monolayer MoSSe (S side down) on TaC(100) / ML-r2SCAN+rVV10 with HSE06 band edges (remark: this method failed a lab check) / φBn 0.2 eV
interface between Ti3Rh5 and CdS(0001) / ML-r2SCAN / interfacial energy per unit area (γ_int) 0.6 J/m^2
film of WC(10-10) (P-6m2) on CuAlO2(10-10) (P63/mmc), fit 2 / ML-r2SCAN+rVV10 with HSE06 band edges (remark: this method failed a lab check) / φBn 2.1 eV
a-SiO2/a-HfO2 interface with W–Li oxide interlayer (cation ratio 75:25) / ML-r2SCAN (remark: a learned potential made the glass; this method failed a lab check; the HfO2 is largely crystalline) / threshold voltage shift -0.49 V
1L-InSe in contact with Ca2N / ML-r2SCAN+rVV10 / energy per unit area to separate the interface into unrelaxed slabs 2.4 J/m^2
RbAgHfSe3 in P1 / ML-r2SCAN+rVV10 (remark: without LO-TO splitting) / highest Γ-point phonon frequency 220 cm^-1
interface between MoNi3 and AlSb(001) / ML-r2SCAN with HSE06 band edges (remark: this method failed a lab check) / φBn 1.0 eV
SrGeTe3 in P21/c / ML-G0W0 with spin-orbit coupling / estimated band gap Eg 1.2 eV